{"compound": "Hf4Mn3GaW4 (11-20)", "space_group": "P31m", "method": "an ML model of the study of adsorption in HSE06 (starting from r2SCAN's structures)", "Cl adsorption energy (HSE06) [eV]": -2.67}